Estimates for ideal, clean interfaces

With ML-estimated r²SCAN+rVV10, we obtain for the Cmcm CrB (010)/Pnma SrH2 (100) interface (remark: this method failed a lab check: work of separation) a work of separation per unit area of 1.9 J m⁻².

With ML-estimated r²SCAN+rVV10, we obtain for the P63/mmc Co (0001)/Pm-3n Nb3Te (111) interface a work of separation per unit area of 3.6 J m⁻².

With ML-estimated r²SCAN+rVV10, we obtain for Pa-3 PtP2(110) on I-42d CuAlS2(101) a work of separation per unit area of 1.2 J m⁻².

With ML-estimated r²SCAN+rVV10, we obtain for the P-6m2 MoP (10-10)/P42/mnm NiF2 (100) interface (remark: this method failed a lab check: work of separation) a work of separation per unit area of 0.6 J m⁻².